# Approximate values from a learned model for materials that may not exist (not calculations)

KMg₂AlSe₄ in I-42m, 300 K by ML-r2SCAN+rVV10 -> c-axis lattice thermal conductivity 2.17 W/mK
Si₃Ni₄WN₈ in P2₁/c, 300 K by ML-DFT (r2SCAN) -> c-axis lattice thermal conductivity 13.3 W/mK
BaRa2P6W6O36 in P21, at 300 K by ML-DFT (r2SCAN) -> c-axis lattice thermal conductivity 0.76 W/mK
K₂CrBr₄ in P4/mmm, 300 K by ML-r2SCAN+U+rVV10 -> c-axis lattice thermal conductivity 0.51 W/mK
FeGeS₂ in Pmc2₁, 300 K by ML-r2SCAN+rVV10 -> c-axis lattice thermal conductivity 3.8 W/mK
Ho₂MgTiO₆ in P2₁/c, 300 K by ML-DFT (r2SCAN) -> c-axis lattice thermal conductivity 5.2 W/mK
Mn₂Ga₄Se₃S₃O₂ in P1, 300 K by ML-r2SCAN+rVV10 -> c-axis lattice thermal conductivity 6.4 W/mK
Cr₂MoSiO₆ in P1, 300 K by ML-r2SCAN+U -> c-axis lattice thermal conductivity 11.9 W/mK
La₂NCl₃ in P3, 300 K by ML-DFT (r2SCAN) -> c-axis lattice thermal conductivity 1.59 W/mK
SrTi₆O₁₃ in P-1, 300 K by ML-DFT (r2SCAN) -> c-axis lattice thermal conductivity 2.44 W/mK
GaTe in P-6m2, 300 K by ML-r2SCAN+rVV10 -> c-axis lattice thermal conductivity 1.47 W/mK
In₂GaAs₃Se₁₂ in P1, 300 K by ML-r2SCAN+rVV10 -> c-axis lattice thermal conductivity 0.58 W/mK
AgMn₂InS₄ in I-42m, 300 K by ML-DFT (r2SCAN) -> c-axis lattice thermal conductivity 2.30 W/mK
MgIn₂SeS₃ in P1, 300 K by ML-DFT (r2SCAN) -> c-axis lattice thermal conductivity 5.9 W/mK
Sr₄TeSeS₂ in P2/m, 300 K by ML-r2SCAN+rVV10 -> c-axis lattice thermal conductivity 4.8 W/mK
Rb2Fe2O(AsO4)2 in Pnma, at 300 K by ML-r2SCAN+U -> c-axis lattice thermal conductivity 1.11 W/mK